amorphous Ti45Zr32Bi23 oxide by ML-DFT-r2SCAN (remark: a learned potential made the glass) -> dielectric constant κ (static) 28